These calculated values have been blurred a little, so none is exact.

Result for the Ga_Si–N_O complex in low quartz (silica), approximate HSE06 hybrid DFT level, pairing energy for neutral defects (positive = bound): 2.12 eV.
We report the approximate HSE06 hybrid DFT pairing energy for neutral defects (positive = bound) for the Se_P–Se_P complex in zinc-blende indium phosphide as about -0.20 eV.
Based on approximate r²SCAN with HSE06 band edges, the p-SBH for the YZn/GaN(10-10) interface (remark: this method failed its lab check) is estimated at 2.56 eV.
Next is ZnCN2(110) on NaErS2(0001) (remark: 4f levels left out), where approximate r²SCAN+rVV10 with HSE06 band edges puts the valence band offset (ZnCN2 relative to NaErS2) at about -1.6 eV.
Q: What is the approximate HSE06 hybrid DFT pairing energy for Ga_Al⁰ + Ti_Al⁺ → (Ga_Al–Ti_Al)⁺ (positive = bound) for the Ga_Al–Ti_Al complex in alpha-alumina (#167)? A: about 0.5 eV.
For the ZrGeTe4(010)/Pb2ZrTiO6(100) [perovskite (110)] interface, we find the approximate r²SCAN+rVV10 work of separation to be 0.3 J/m^2.
For the C_S–Se_S complex in 2H-molybdenum disulfide, the approximate HSE06 hybrid DFT pairing energy for neutral defects (positive = bound) is -0.11 eV.
Method: approximate HSE06 hybrid DFT; property: pairing energy for E_F at the CBM (positive = bound); structure: the Si_C–Va_C complex in cubic diamond (carbon); value: 8.38 eV.
Checked the approximate r2SCAN meta-GGA pairing energy for Si_C⁰ + Va_C⁰ → (Si_C–Va_C)⁰ (positive = bound) for Si on C's site next to a vacancy of C in C (Fd-3m) and got 4.79 eV.
As for N on O's site in MgO (Fm-3m), the acceptor ionization energy (−/0) with approximate HSE06 hybrid DFT comes out at about 2.94 eV.
For La_i migration in hafnium silicate (#141, zircon-type, 3+ charge state), approximate r2SCAN meta-GGA gives the migration barrier along [0 0 1] as about 1.8 eV.
Modelling substitutional Sc on the Al or Ga site at the Al0.25Ga0.75N/GaN(0001) heterointerface (2.85×10¹⁴ per cm²) with approximate r2SCAN meta-GGA, one finds that the E_rel (Ga site, Al0.25Ga0.75N atomic layer 2, main interface site = 0) is about 0.04 eV.
Density functional theory with approximate r²SCAN (Ansatz, relaxing) puts the grain boundary segregation energy per defect for Cu Σ27(115) with C_i at site 1 and S_Cu at the loose GB site at about -0.30 eV.
The predicted charge-state transition level (+/2+) referenced to the VBM for the N_O–Li_i complex in β-gallium oxide (#12), using approximate HSE06 hybrid DFT, is 1.21 eV.
Approximate HSE06+SOC predicts the valence band offset (In0.25Ga0.75As relative to InAs0.3125P0.6875) for the InGaAs (In fraction 0.25)/InAsP (P fraction 0.6875) heterojunction (substrate: InP(110)) to be about 0.05 eV.
